B$_2$CoN$_2$NiY$_2$ in P$\bar{4}$m2, No. 115 was studied in ML-r²SCAN, where its shear modulus equals 118 GPa.